Machine-learning estimates, not calculations

## alpha-Al<sub>2</sub>O<sub>3</sub>, Fe<sub>i</sub>-F<sub>i</sub> complex
surrogate HSE06 results
association energy (energy released on pairing) for F<sub>i</sub><sup>0</sup> + Fe<sub>i</sub><sup>2+</sup> ⇌ (F<sub>i</sub>–Fe<sub>i</sub>)<sup>2+</sup>: 1.45 eV

## cubic diamond (C), Cr<sub>i</sub>-Nb<sub>C</sub> complex
surrogate HSE06 results
association energy (energy released on pairing) for Nb<sub>C</sub><sup>0</sup> + Cr<sub>i</sub><sup>1+</sup> ⇌ (Nb<sub>C</sub>–Cr<sub>i</sub>)<sup>1+</sup>: 2.44 eV

## rutile TiO<sub>2</sub> [P4<sub>2</sub>/mnm, no. 136], Fe<sub>Ti</sub>-B<sub>Ti</sub> complex
ML-predicted HSE06 results
association energy (energy released on pairing) for B<sub>Ti</sub><sup>0</sup> + Fe<sub>Ti</sub><sup>1+</sup> ⇌ (B<sub>Ti</sub>–Fe<sub>Ti</sub>)<sup>1+</sup>: 0.45 eV

## 4H-SiC, vanadium in an interstitial position next to vanadium at the Si position
surrogate HSE06 results
association energy (energy released on pairing) for vanadium<sub>Si</sub><sup>1-</sup> + vanadium<sub>i</sub><sup>1+</sup> ⇌ (vanadium<sub>Si</sub>–vanadium<sub>i</sub>)<sup>0</sup>: 1.78 eV